A fitted model's guesses (not simulated directly).

BiSr₂SbO₆(010) slab (No. 14), from the bulk band edges by ML-HSE06 -> ionization energy 5.86 eV